Properties predicted by machine learning for known or invented materials.

Calculations on the (100) surface of CaZrS3 (Pnma) (from the bulk band edges) with ML-r²SCAN yield an ionization potential of 6.31 eV.